Values estimated by a neural network:

- 6H-SiC(000-1) with a NbB overlayer: ML-r2SCAN with HSE06 band edges (remark: this method failed a lab check) electron barrier height 1.35 eV
- SiGe(100) with an YTe overlayer: ML-r2SCAN with HSE06 band edges (remark: this method failed a lab check) electron barrier height 0.54 eV
- ZnSe(001) with a ZrRuSi overlayer: ML-r2SCAN with HSE06 band edges (remark: this method failed a lab check) electron barrier height 1.08 eV
- ZnO(0001) with a V3Sn overlayer: ML-r2SCAN with HSE06 band edges (remark: this method failed a lab check) electron barrier height -0.72 eV
- O-terminated diamond(100) with a WIr overlayer: ML-r2SCAN with HSE06 band edges (remark: this method failed a lab check) electron barrier height 3.43 eV
- Si(111) with a Hf4CuSi4 overlayer: ML-r2SCAN with HSE06 band edges (remark: this method failed a lab check) electron barrier height 0.35 eV
- CdZnTe2(001) with a HfPd3 overlayer: ML-r2SCAN with HSE06 band edges (remark: this method failed a lab check) electron barrier height 0.74 eV
- 4H-SiC(000-1) with an YAg overlayer: ML-r2SCAN with HSE06 band edges (remark: this method failed a lab check) electron barrier height 2.04 eV
- Si(111) with a HfPd3 overlayer: ML-r2SCAN with HSE06 band edges (remark: this method failed a lab check) electron barrier height 0.61 eV
- GaN(10-10) with a Gd overlayer: ML-r2SCAN with HSE06 band edges (remark: this method failed a lab check; 4f levels left out) electron barrier height 0.70 eV
- CdS(0001) with a ScCu overlayer: ML-r2SCAN with HSE06 band edges (remark: this method failed a lab check) electron barrier height -0.29 eV
- Si(110) with an YGa6 overlayer, with Pt segregated at the interface: ML-r2SCAN with HSE06 band edges (remark: this method failed a lab check) electron barrier height 0.59 eV
- ScNiGa2 on SiGe(001): ML-r2SCAN with HSE06 band edges (remark: this method failed a lab check) electron barrier height 0.39 eV
- InP(100) with a ZrPt3 overlayer: ML-r2SCAN with HSE06 band edges (remark: this method failed a lab check) electron barrier height 0.39 eV
- AlN(10-10) with a TaRh3 overlayer: ML-r2SCAN with HSE06 band edges (remark: this method failed a lab check) electron barrier height 2.93 eV
- Si(100) with a HfGe2 overlayer, with N segregated at the interface: ML-r2SCAN with HSE06 band edges (remark: this method failed a lab check) electron barrier height 0.32 eV
- CdZnTe2(001) with a Zr2Pd overlayer: ML-r2SCAN with HSE06 band edges (remark: this method failed a lab check) electron barrier height 0.62 eV
- TiC on GaN(0001): ML-r2SCAN with HSE06 band edges (remark: this method failed a lab check) electron barrier height 1.28 eV
- GaP(110) with an YGa overlayer: ML-r2SCAN with HSE06 band edges (remark: this method failed a lab check) electron barrier height 1.07 eV
- ZrGa2 on 6H-SiC(0001): ML-r2SCAN with HSE06 band edges (remark: this method failed a lab check) electron barrier height 0.92 eV
- ZnO(000-1) with a MgPd overlayer: ML-r2SCAN with HSE06 band edges (remark: this method failed a lab check) electron barrier height 0.12 eV
- AlGaN2(10-10) with a RuGa overlayer: ML-r2SCAN with HSE06 band edges (remark: this method failed a lab check) electron barrier height 2.04 eV
- AlGaSb2(110) with a TiNi overlayer: ML-r2SCAN with HSE06 band edges (remark: this method failed a lab check) electron barrier height 0.30 eV
- diamond(111) with a Zn overlayer: ML-r2SCAN with HSE06 band edges (remark: this method failed a lab check) electron barrier height 4.24 eV